Values estimated by a neural network for real and hypothetical materials (not first-principles results).

[ML-r²SCAN+rVV10] RbTaO3 (R3m): effective mass of a hole (m*_h) = 2.05 m₀
[ML-r2SCAN meta-GGA] Rb6Al17Mo2P3O30 (C2/c): effective mass of a hole (m*_h) = 8.0 m₀
[ML-r²SCAN+U] Mg3MnGa2Sn4O11 (P1): effective mass of a hole (m*_h) = 2.69 m₀
[ML-r²SCAN+rVV10] CsSbAs2 (P21/c): effective mass of a hole (m*_h) = 0.80 m₀
[ML-r²SCAN+rVV10] Mo3Se2S4 (P3m1): effective mass of a hole (m*_h) = 0.99 m₀
[ML-HSE06 + spin-orbit coupling] Bi4Te3Se3 (Cm): effective mass of a hole (m*_h) = 0.253 m₀
[ML-r²SCAN+U] BeBaSn2O6 (R3m): effective mass of a hole (m*_h) = 2.96 m₀
[ML-r2SCAN meta-GGA] Li8Cd15P9Cl3O42 (P-1): effective mass of a hole (m*_h) = 7.8 m₀
[ML-r2SCAN meta-GGA] BaGaGeH (P3m1): effective mass of a hole (m*_h) = 0.317 m₀
[ML-r2SCAN meta-GGA] Sr8LaSc3Al4Se20 (R-3c): effective mass of a hole (m*_h) = 2.09 m₀
[ML-r2SCAN meta-GGA] Sr2AuZrO6 (P21/c): effective mass of a hole (m*_h) = 4.2 m₀
[ML-r²SCAN+rVV10] Mg2AlFeN2O2 (P6322): effective mass of a hole (m*_h) = 1.80 m₀
[ML-r²SCAN+U+rVV10] Li2MnVF6 (R3): effective mass of a hole (m*_h) = 33 m₀
[ML-r2SCAN meta-GGA] Ra2CuO3 (Immm): effective mass of a hole (m*_h) = 0.75 m₀
[ML-r2SCAN meta-GGA] Cd(NH3)F2 (R3m): effective mass of a hole (m*_h) = 2.07 m₀
[ML-r2SCAN meta-GGA] CoGeTeO6 (P-31c): effective mass of a hole (m*_h) = 9.0 m₀
[ML-r2SCAN meta-GGA] La4SrO7 (C2/m): effective mass of a hole (m*_h) = 3.23 m₀
[ML-r²SCAN+U] AcNiRuO6 (P21): effective mass of a hole (m*_h) = 7.0 m₀
[ML-r²SCAN+U] CoNb3(PO4)6 (R3): effective mass of a hole (m*_h) = 15.7 m₀
[ML-r2SCAN meta-GGA] Sr2ErSc5Ti2S15 (P-31m): effective mass of a hole (m*_h) = 0.71 m₀
[ML-r2SCAN meta-GGA] Tb2Ti2GePb2O11 (P41): effective mass of a hole (m*_h) = 1.94 m₀
[ML-r²SCAN+rVV10] InBr3 (C2/m): effective mass of a hole (m*_h) = 2.04 m₀
[ML-HSE06 with spin-orbit coupling where it matters, averaged at 300 K, over all directions] Cu2BeGeTe2S2 (C2), carriers: holes: ⟨m_h*⟩ (HSE06) = 0.46 m₀
[ML-r2SCAN meta-GGA] Cs2Rb15Ag3H12Au8 (Pmmn): effective mass of a hole (m*_h) = 1.37 m₀